Output of a DFT surrogate for materials that may not exist (not simulated directly):

| Compound | Space group | Theory | Elastic constant (C13) [GPa] |
|---|---|---|---|
| CaMn(SO4)2 | P-3m1 | ML-r2SCAN+U | 48 |
| B3CaMo | P21/m | ML-DFT (r2SCAN) | 81 |
| Cu9In4Se8V3 | Fmmm | ML-DFT (r2SCAN) | 40 |
| Au2Ga2LaPd | P-3m1 | ML-DFT (r2SCAN) | 74 |
| AsFe4Ge | P-62m | ML-DFT (r2SCAN) | 106 |
| S3ScSeW | Pm | ML-r2SCAN+rVV10 | 16 |
| CoRhVO6 | P-31c | ML-r2SCAN+U | 122 |
| Au2La3Mg3RhRu2 | P-62m | ML-DFT (r2SCAN) | 64 |
| AsPu5S4 | I4/m | ML-DFT (r2SCAN) | 37 |
| Ir2Rh3Si2Y2 | P4/nmm | ML-DFT (r2SCAN) | 138 |
| C2PTeTi4 | P-6m2 | ML-DFT (r2SCAN) | 104 |
| Sn15Bi8As4Se3 | I4/mmm | ML-DFT (r2SCAN) | 26 |
| Cr2O11Ta2 | R-3m | ML-r2SCAN+rVV10 | 25 |
| Lu2GeO5 | I-4 | ML-DFT (r2SCAN) | 99 |
| AgAlO2 | Pmn21 | ML-r2SCAN+rVV10 and r2SCAN | 96 |
| Ag3MgSn3 | R-3 | ML-DFT (r2SCAN) | 42 |
| Y3AsTe2 | Immm | ML-r2SCAN+rVV10 | 50 |
| Re5ScGe2 | P-4m2 | ML-DFT (r2SCAN) | 167 |
| Au2O15RuTa2W4 | P-1 | ML-r2SCAN+U | 111 |
| Mg14Si19 | C2/m | ML-DFT (r2SCAN) | 39 |
| Bi2O6Pt5 | Cm | ML-DFT (r2SCAN) | 99 |
| Nb2NiPd2Sb | I-42d | ML-DFT (r2SCAN) | 145 |
| melilite-type Be2O7SiY2 | - | ML-DFT (r2SCAN) | 98 |
| CoHf6Si2 | P-62m | ML-DFT (r2SCAN) | 106 |